Predictions of a model fitted to DFT for real and hypothetical materials (not simulated directly)

ML-DFT-r2SCAN gives trigonal Sc7TiNb2Zn10 in P3m1 a formation energy per atom of -0.28 eV/atom.